Predictions of a model fitted to DFT

Compound	Symmetry	Theory	Result
monoclinic Ca₄Cu₂Zn₃	C2/m	ML-DFT (r2SCAN)	bare plasma frequency ω_pl 4.04 eV
GdScO3	Imma	ML-hybrid DFT (HSE06)	estimated bandgap energy 5.57 eV